These calculated values have been blurred a little, so none is exact.

If you need the conduction-band edge of PbTiO3 above that of ZnS for the tetragonal lead titanate (100)/cubic zinc sulfide (110) interface, approximate r²SCAN+rVV10 with HSE06 band edges gives about -0.89 eV.
With the approximate r2SCAN functional, the binding energy E_b for F_O^{•} + N_O^{••••} -> (F_O–N_O)^{•••••} (positive = bound) for a fluorine substitutional on oxygen next to a nitrogen substitutional on oxygen in monoclinic ZrO2 (#14) (remark: F_O–N_O(+5) may not be converged) works out to about -0.6 eV.
The entry for N on O's site next to S on O's site in wurtzite ZnO (P63mc) (remark: N_O–S_O can rearrange into a lower defect) records the approximate r2SCAN binding energy E_b for N_O′ + S_O^{×} -> (N_O–S_O)′ (positive = bound) as about 0.08 eV.
The approximate r2SCAN result for the energy barrier for migration within the (0 0 1) plane of He_i migration in ordered zinc-blende In0.5Ga0.5As (charge state 0) is 0.5 eV.
The approximate r2SCAN number for the ΔE relative to the closest pair (lowest found, q = 0, d = 4.81 Å) of a strontium substitutional on zirconium next to an oxygen monovacancy in monoclinic ZrO2 is 1.2 eV.
Our approximate r²SCAN+rVV10 estimate of the ideal work of separation (W_sep) for tetragonal gold(I) iodide (001) covered by monoclinic molybdenum ditelluride (001) (remark: this method failed a lab check: work of separation) is 0.86 J/m².
The approximate HSE06 value of the binding energy E_b for neutral pair from neutral constituents (positive = bound) for a boron substitutional on silicon next to a tin substitutional on germanium in zinc-blende Si0.5Ge0.5 (#216, modeled as an ordered alloy) (remark: B_Si–Sn_Ge(-1) can rearrange into a lower defect; B_Si(-1) can rearrange into a lower defect; Sn_Ge(0) can rearrange into a lower defect) is about 0.28 eV.
